| Compound | Symmetry | Functional | Stabilisation energy of the electron polaron [meV] |
|---|---|---|---|
| Ca7NbSn2N9 | P21/m | ML-DFT (r2SCAN) | 76 |